Calculated results with some random noise added

Within approximate HSE06, the first-neighbour pair formed by the Sr-on-Hf substitution and the Lu-on-Hf substitution in monoclinic HfO2 is found to have a binding energy (Fermi level at mid-gap) of 0.2 eV.
The 1NN complex of Ca on the Ga sublattice with the Ga vacancy in beta-Ga2O3 was studied in approximate HSE06 (remark: Ca_Ga–v_Ga(+3) can rearrange into a lower defect; the host may rearrange around Ca_Ga–v_Ga(+3); Ca_Ga–v_Ga can rearrange into a lower defect; v_Ga(+2) can rearrange into a lower defect; the host may rearrange around v_Ga(+2); v_Ga can rearrange into a lower defect), where its pair binding energy for a Fermi level at the host's own trapped hole's level equals 1.16 eV.
Within approximate HSE06, a F_O substitution next to substitutional Ge on the Al sublattice in corundum (Al2O3) is found to have a fixed-charge binding energy (q = +2) of -0.39 eV.
Within approximate HSE06, the nearest-neighbour pair of Mg at a site normally held by Si and a single O atom replacing C in 4H-SiC is found to have a pair binding energy at total charge 0 of 3.24 eV.
P on N's site next to Si on Ga's site in wurtzite GaN was studied in approximate HSE06, where its binding energy in the neutral charge state equals -0.29 eV.
Within approximate r2SCAN, Ge in interstitial configuration in charge state 0 in Hf0.5Zr0.5O2 in hafnia's polar orthorhombic form, with Hf and Zr in alternate (001) planes is found to have a rate-limiting migration barrier (along [0 0 1]) of 1.32 eV.
The B_Al-Li_Al complex in w-AlN was studied in approximate HSE06, where its position of the -1/-2 level above the VBM equals 2.11 eV.
Within approximate HSE06, a La atom occupying a Zr site next to Si in place of one Zr atom in monoclinic ZrO2 is found to have a neutral-state association energy of 1.22 eV.
Within approximate HSE06, Sn on the C sublattice with O on the C sublattice as its nearest neighbour in diamond is found to have an energy of the -1/-2 transition below the conduction band bottom of 0.74 eV.
Al on Y's site next to interstitial H in cubic Y2O3 (Ia-3) was studied in approximate HSE06, where its +1/-1 level relative to the VBM equals 3.56 eV.
The Re_W-V_S pair in bulk 2H-WS2 was studied in approximate HSE06 (remark: the donor level of Re_W is probably too deep), where its energy released by the reaction Re_W(0) + v_S(-1) → Re_W–v_S(-1) equals 1.45 eV.
Within approximate HSE06, Sb at a site normally held by Si adjacent to Sb at a site normally held by Si in zinc-blende SiGe (F-43m) (an ordered alloy) is found to have a binding energy (positive if they attract) (Sb_Si(+1) + Sb_Si(+1) → Sb_Si–Sb_Si(+2)) of -0.2 eV.